Y$_2$Mn$_5$Zn$_9$Co$_2$ intermetallic (space group Cmmm) | ML-DFT (r2SCAN) | resistivity times mean free path along worst axis: 41.0 ×10⁻¹⁶ Ω m²
Sc$_4$CuGeOs (space group C2) | ML-DFT (r2SCAN) | resistivity times mean free path along worst axis: 40.3 ×10⁻¹⁶ Ω m²
Cu$_2$Te$_2$OsRu$_3$ (space group P2$_1$/c) | ML-DFT (r2SCAN) | resistivity times mean free path along worst axis: 60 ×10⁻¹⁶ Ω m²
Ti4Sn3IrSi4 (space group Pm) | ML-r2SCAN+rVV10 | resistivity times mean free path along worst axis: 46.5 ×10⁻¹⁶ Ω m²